{"formula": "junction between In0.25Ga0.75Sb and Al0.4375Ga0.5625Sb grown on InP(001)", "xc": "ML-HSE06+SOC", "remark": "this method failed a lab check", "CBM of Al0.4375Ga0.5625Sb relative to In0.25Ga0.75Sb [eV]": 0.17}
{"formula": "junction between In0.5625Al0.375Ga0.0625As and CdS grown on In0.625Ga0.375Sb(001)", "xc": "ML-HSE06+SOC", "remark": "this method failed a lab check", "CBM of CdS relative to In0.5625Al0.375Ga0.0625As [eV]": 0.01}